Machine-learned estimates follow: all values approximate what the named method would give, and none is a calculation or measurement. Some random noise has been added.

Estimated pair binding energy (energy of the isolated neutral defects minus that of the neutral pair) for O at an interstitial site immediately neighbouring one Li atom in an interstitial position in SiGe (F-43m) (ML-estimated HSE06): 1.1 eV.
ML-estimated HSE06 predicts the neutral binding energy (referenced to the two isolated neutral defects, positive if pairing is favoured) for interstitial Cr and interstitial vanadium on neighbouring sites in GaN to be 2.8 eV.
Modelling Lu on SiGe(110) with an extra Ti atom between lattice sites at the interface (remark: an idealized interface) with ML-estimated r2SCAN, one finds that the solute segregation energy (energy with the dopant at its preferred interface site less that with it in the semiconductor) is about -1.73 eV.
The ML-estimated HSE06 number for the pair stabilization energy (energy saved by combining two neutral defects into a neutral complex) of germanium containing substitutional Re on the Ge site and an extra Cr atom between lattice sites as nearest neighbours is 2.3 eV.
